At the ML-hybrid DFT (HSE06) level, Rb4Ca3Br10 in I4/mmm shows an estimated electronic band gap of 5.49 eV. According to ML-DFT (r2SCAN), Co4GaLa in P6/mmm, hexagonal has a bulk modulus K of 119 GPa. At the ML-r²SCAN+rVV10 level, Ge3P2S6Sc16Te24 in R3, rhombohedral (at a temperature of 300 K) shows an isotopically pure lattice thermal conductivity of 0.99 W/m-K. At the ML-r²SCAN+rVV10 with HSE06 band edges level, the monolayer WSi2N4/NbC (100) interface (remark: this method failed a lab check) shows an n-type Schottky barrier of 0.48 eV. At the ML-DFT (r2SCAN) level, Ag2PdSc8 in C2/m, monoclinic shows a bulk modulus K of 75 GPa. At the ML-DFT (r2SCAN) level, CaMg2O8Rh3(10-17) surface in R3m, rhombohedral shows a surface energy γ of 1.36 J m⁻². According to ML-r²SCAN+rVV10, Sc2Se6Tl2U in P4, tetragonal has a heat of formation of -1.43 eV/atom. At the ML-r²SCAN+rVV10 with HSE06 band edges level, marcasite-type OsSb2 (010) covered by hexagonal Ru (10-10) (remark: this method failed a lab check) shows an n-type Schottky barrier of 0.04 eV. According to ML-DFT (r2SCAN), Sc4SiSe2 in Cmcm has a free-carrier plasma frequency of 2.17 eV. At the ML-DFT (r2SCAN) level, Mn4N2NiZn in P-6m2, hexagonal shows a heat of formation of -0.36 eV/atom. At the ML-DFT (r2SCAN) level, Co2F6Mg(110) surface in P42/mnm, tetragonal shows an E_vac − E_VBM of 5.80 eV. According to ML-r²SCAN+rVV10 with HSE06 band edges, an interstitial H atom (H_i) in HfS2 in P-3m1, trigonal (remark: further charges may be stable) has a charge-state transition level (+/0) referenced to the VBM of 1.77 eV. At the ML-r²SCAN with HSE06 band edges level, S substituting for F (SF) in F5N2Sb in Immm, orthorhombic (remark: further charges may be stable) shows a charge-state transition level (+/0) referenced to the VBM of 2.98 eV. According to ML-r²SCAN+U, Ca3O12V5 in Pca21, orthorhombic has a bulk modulus K of 139 GPa. According to ML-DFT (r2SCAN), DyFS in P4/nmm, tetragonal has a clamped-ion dielectric permittivity ε(∞) of 5.43. At the ML-r²SCAN+rVV10 level, Mg4SeTe3 in Pmm2, orthorhombic (at a temperature of 300 K) shows an isotopically pure lattice thermal conductivity of 10.5 W/m-K. At the ML-r²SCAN on a learned potential's paths level, interstitial Sr (Sr_i) diffusion in O6RhSr3Tb in R-3c, rhombohedral (ion charge: 2, path: the easiest) shows a migration energy of 0.30 eV. According to ML-DFT-LDA, the (112) surface of Hf3S2 in I4/mmm has a surface energy γ of 1.69 J m⁻². At the ML-r²SCAN with HSE06 band edges level, a Be monovacancy (VBe) in Ag4BeGa3O32S8 in P1, triclinic (growth conditions most conducive to defect formation) (remark: further charges may be stable) shows a ΔHf (EF = E_VBM + Eg/2) of 2.00 eV. According to ML-r²SCAN+rVV10 with HSE06 band edges, Cu (111)/TiO2 (101) (anatase type) has an n-type Schottky barrier of 0.15 eV. At the ML-DFT (r2SCAN) level, Mn3Al8Ga2Co21Ir in C2/m shows a free-carrier plasma frequency of 3.70 eV. At the ML-DFT (r2SCAN) level, the B_Au–Au_B double antisite in AuB2Ir2 in I4/mmm, tetragonal (charge: 0) shows a formation energy of a pair of neighbouring anti-site defects of 3.77 eV. According to ML-hybrid DFT (HSE06), Bi2CdO4 in Cmmm, orthorhombic has an estimated electronic band gap of 2.28 eV. At the ML-r²SCAN+rVV10 level, AcClFI in R3m, rhombohedral shows an estimated electronic band gap of 4.17 eV. According to ML-DFT (r2SCAN), the AlGaN2 (000-1)/Nb3Au2 interface has an areal energy density of the interface of 0.92 J m⁻². At the ML-hybrid DFT (HSE06) level, FLi3O in Pm-3m, cubic shows an estimated electronic band gap of 6.71 eV. According to ML-HSE06 + spin-orbit coupling, the Mg0.1875Zn0.8125Se/Mg0.8125Zn0.1875Se interface on a (001) InP substrate (remark: this method failed a lab check) has an Ev(Zn0.8125Mg0.1875Se) - Ev(Zn0.1875Mg0.8125Se) of 0.63 eV. According to ML-DFT (r2SCAN), amorphous Al$_{0.81}$Lu$_{0.11}$P$_{0.08}$O$_{x}$N$_{y}$ (N/(N+O) = 0.5) (remark: a learned potential made the glass) has an εs of 10.3. According to ML-DFT (r2SCAN), AlSi3 on amorphous HfSiO4 (remark: a learned potential made the glass; this method failed a lab check) has an effective work function of the metal on the dielectric of 3.93 eV. At the ML-DFT (r2SCAN) level, Ca3In2Pd in P4/mmm, tetragonal shows a shear modulus μ of 21.6 GPa. At the ML-r²SCAN with HSE06 band edges level, an As antisite on the Zn site (AsZn) in As2CaZn2 in P-3m1, trigonal (growth conditions most conducive to defect formation) (remark: further charges may be stable) shows a ΔHf (EF = E_VBM + Eg/2) of 1.98 eV. At the ML-DFT (r2SCAN) level, the a-Al2O3/crystalline Nb3Pt interface (remark: a learned potential made the glass; this method failed a lab check) shows an effective work function of the metal on the dielectric of 4.15 eV.